Machine-learning estimates, not calculations

Crystal & Method & Remark & Work of separation [J/m^2] \\
\hline
Fm-3m Co2FeAl(110) deposited on P42/mnm RuIn3(101) & surrogate r²SCAN+rVV10 & this method failed a lab check: work of separation & 2.63 \\
P42/mnm RuO2(100) deposited on C2/m In2Ge2O7(010) & surrogate r²SCAN+rVV10 & this method failed a lab check: work of separation & 1.04 \\
Fm-3m InTe(100) deposited on I4/mmm In(101) & surrogate r²SCAN+rVV10 & - & 0.69 \\
Fd-3m Bi2Ir2O7(100) deposited on I-4 ZnGa2S4(100) & surrogate r²SCAN+rVV10 & this method failed a lab check: work of separation & 0.62 \\
Pbca ZnSb(010) deposited on R-3m AgScO2(0001) & surrogate r²SCAN+rVV10 & - & 1.21 \\
Pnma TiSi(110) deposited on P63/mmc Zr2InN(10-10) & surrogate r²SCAN+rVV10 & - & 1.68 \\
Im-3m Cs(100) deposited on Fm-3m Ag(100) & surrogate r²SCAN+rVV10 & - & 0.81 \\
Fm-3m LiI(111) on R-3m RbTmO2(10-14) & surrogate r²SCAN+rVV10 & - & 0.74 \\
I41/a ZrGeO4(112) deposited on I41/amd TbVO4(100) & surrogate r²SCAN+rVV10 & - & 1.71 \\
I4/mcm Ni2B(211) on Pnma Co2Si(100) & surrogate r²SCAN+rVV10 & - & 5.21 \\
Fm-3m NbC(100) deposited on P4/nmm PaAs2(001) & surrogate r²SCAN+rVV10 & - & 1.11 \\
P63/mmc Be(0001) deposited on R-3m RbYS2(11-20) & surrogate r²SCAN+rVV10 & this method failed a lab check: work of separation & 0.73 \\